Wherever a method is named below, the value is a machine-learned estimate of what it would give, not a calculation or measurement. Some random noise has been added.

According to ML-predicted DFT-HSE06, the binding energy (positive if they attract) (between neutral defects) for a nearest-neighbor Cr_{Ge}–Na_{Ge} pair in Ge (germanium) equals 1.5 eV.
With exchange and correlation described by ML-predicted r2SCAN+rVV10, the film-substrate work of separation (including relaxation, with the impurity remaining on the surface where it is more stable) for rock salt-type calcium oxide (001) coated with iron (110), with Cr impurities at 8.8e14 cm⁻² at the boundary (remark: this method failed a lab check: a work of adhesion's change between two substrates) is about 2.4 J m-2.
The bulk-to-interface segregation energy obtained with ML-predicted DFT-r2SCAN for the Hf5Ga3/silicon (001) interface with the B interstitial (remark: an idealized interface) is -3.3 eV.
For the manganese–zirconium complex (Mn$_\text{i}$–Zr$_\text{Si}$) in zinc-blende Si$_{0.5}$Ge$_{0.5}$ (modeled as an ordered alloy), the ML-predicted DFT-HSE06 complex binding energy for neutral pair from neutral constituents (isolated defects minus complex) is about 0.9 eV.
The binding energy (neutral defects, positive if bound) that ML-predicted DFT-HSE06 assigns to an interstitial Cr atom adjacent to Ga-site Be in monoclinic indium gallium zinc oxide (InGaZnO4) (P2/m, ordered arrangement of the alloy atoms) is 4.15 eV.
Here the binding energy of the complex (neutral defects, energy cost of separating the pair) for the S–N complex (S_Te–N_i) in zinc-blende ZnTe is given by ML-predicted DFT-HSE06 as 1.0 eV.
The ML-predicted DFT-r2SCAN interfacial segregation energy for interstitial vanadium sitting between the calcium digermanide film and the silicon (111) surface (remark: an idealized interface) is -1.0 eV.
For a film of Cu3Au (111) on CrB-type vanadium monoboride (101) with 5.9e14 atoms/cm² of C at the interface (remark: not checked against measurements), the separation energy per unit area (after relaxation, impurity kept on the side that minimizes the energy) expected from ML-predicted DFT-r2SCAN is about 2.2 J m-2.
The ML-predicted DFT-HSE06 result for the binding energy (positive if they attract) (between neutral defects) of the carbon–sulfur complex (C_B–S_As) in cubic BAs (F-43m) is about 1.03 eV.
With exchange and correlation described by ML-predicted DFT-HSE06, the association energy (neutral pair from neutral constituents, isolated defects minus complex) for Be on Ce's site next to Sn on Ce's site in ceria (CeO2) (Fm-3m) is about 2.94 eV.
The value we adopt for the ML-predicted DFT-HSE06 defect-pair binding energy (all species neutral, positive for attraction) of an adsorbed Al atom and one Zn atom adsorbed on the sheet on neighbouring sites in molybdenum diselenide monolayer is 1.5 eV.
The ML-predicted DFT-r2SCAN functional places the relaxed adhesion energy (work per area to split the interface, minimized over which surface keeps the impurity) for CuZn (110) on C40-type tantalum disilicide (11-21) with Al at a dose of 1.0e15 cm^-2 trapped beneath the film (remark: not checked against measurements) at 1.9 J m-2.
The table lists the ML-predicted r2SCAN+rVV10 impurity-modified work of separation for δ-MoN-type molybdenum mononitride (0001) coated with tin (100), with an amount of C equivalent to 0.92 ML at the boundary (remark: this method has passed no lab check, and failed one on pairs that react) as about 0.9 J m-2.
Evaluating the binding energy for neutral defects (isolated defects minus complex) for a missing In atom neighboring W on the Zn site in InGaZnO4 (P2/m, ordered alloy) with ML-predicted DFT-HSE06 gives 5.2 eV.
